These calculated values have been blurred a little, so none is exact.

We report the approximate HSE06 transfer energy from bulk Si to bulk Ge for Bi substituting for Ge or Si at the Ge/Si(111) heterointerface (at a coverage of 1.95 × 10¹⁴ atoms cm⁻²) as about 0.25 eV.
The binding energy of the complex for neutral pair from neutral constituents (positive if bound) for the Li_Zn-Ga_Zn associate in zincite (ZnO) (remark: a level of Li_Zn(0) may be missing; Li_Zn probably holds its hole too weakly here), according to approximate HSE06, is about 3.36 eV.
The entry for cubic NiAl(110) on a tetragonal CdSiAs2(110) substrate (remark: this method failed a lab check: a barrier's change between two metals on one substrate) records the approximate r2SCAN+rVV10 with HSE06 band edges n-type Schottky barrier height as 0.47 eV.
Question: For the O_i-V_Si associate in zinc-blende SiGe (F-43m, No. 216, atomically ordered alloy) (remark: v_Si–O_i(0) can rearrange into a lower defect), what is the binding energy of the complex for neutral pair from neutral constituents (positive if bound) in approximate HSE06? Answer: about 0.59 eV.
The short answer is that the approximate r2SCAN+rVV10 interfacial work of separation for I-4 ZnGa2S4(100) on Pbca HfO2(010) is 1.31 J/m^2.
